Output of a DFT surrogate for known or invented materials (not simulated directly):

[ML-r2SCAN+rVV10] Tm₂GeI₂(101̄4) slab [R3̄m, no. 166] (remark: 4f levels left out): ionization potential (IP) = 4.37 eV
[ML-r2SCAN+D4] RbNpNbO₆(011) slab [Imma, no. 74]: ionization potential (IP) = 4.76 eV
[ML-r2SCAN] K2WO3(TeO3) [P21/m], (10-1) surface: ionization potential (IP) = 5.35 eV
[ML-r2SCAN+rVV10] Zn₃MoN₄(010) slab [Pmn2₁, no. 31]: ionization potential (IP) = 5.63 eV
[ML-r2SCAN+rVV10] Zr2Pb2Br3F3 [Cmcm], (010) surface: ionization potential (IP) = 4.20 eV
[ML-r2SCAN] tin(II) telluride(010) slab [Ama2, no. 40]: ionization potential (IP) = 4.41 eV
[ML-r2SCAN] CdPdO₂(101̄) slab [C2/m, no. 12]: ionization potential (IP) = 4.64 eV
[ML-r2SCAN] La₃SbTe₃(112̄0) slab [R3c, no. 161]: ionization potential (IP) = 4.44 eV
[ML-r2SCAN] Sb₃Ag₄ScW₈O₃₂(110) slab [P1̄, no. 2]: ionization potential (IP) = 6.70 eV
[ML-r2SCAN] K4ZnW3O12 [P212121], (001) surface: ionization potential (IP) = 6.02 eV
[ML-r2SCAN+rVV10] BaBiS2Br [Cmcm], (010) surface: ionization potential (IP) = 5.97 eV
[ML-r2SCAN] Y₂MnO₄(SbO₄) [I4̄m2, no. 119], (100)-oriented surface: ionization potential (IP) = 6.49 eV
[ML-r2SCAN] potassium perbromate(011) slab [Pnma, no. 62]: ionization potential (IP) = 7.66 eV
[ML-r2SCAN+rVV10] Ta₂As₄O₁₅(112̄0) slab [P6/m, no. 175]: ionization potential (IP) = 8.54 eV
[ML-r2SCAN+U+rVV10] lithium manganese(III) oxide(010) slab [P2₁/c, no. 14]: ionization potential (IP) = 5.02 eV
[ML-r2SCAN] TiV₂O₆(101) slab [P4₂/mnm, no. 136]: ionization potential (IP) = 5.61 eV